Estimates for ideal, clean interfaces

formula; theory; remark; work of separation [J/m²]
Fd-3m LuRh2(110) on Fm-3m LaMg3(110); ML-predicted r²SCAN+rVV10; -; 3.32
Rh (001) in contact with CoSi2 (110); ML-predicted r²SCAN+rVV10; this method has passed no lab check, and failed one on pairs that react; 4.71